Machine-learning estimates, not calculations

Si-I, (C_Si + Mn_i) complex | ML-estimated HSE06 (remark: shallow levels aren't counted) | (2+/+) defect level above the top of the valence band 0.25 eV
α-quartz SiO2, (F_O + C_i) complex | ML-HSE06 (remark: shallow levels aren't counted) | (2+/+) defect level above the top of the valence band 1.17 eV